Machine-learning estimates, not calculations

Ce(001) on NiSi(011) (MnP structure) by ML-r²SCAN+rVV10 (remark: this method has passed no lab check, and failed one on pairs that react) => ideal work of separation 3.34 J/m²
MgAg(111) (Pm-3m) deposited on CaS(100) (Fm-3m) by ML-r²SCAN+rVV10 (remark: this method failed a lab check: work of separation) => ideal work of separation 0.84 J/m²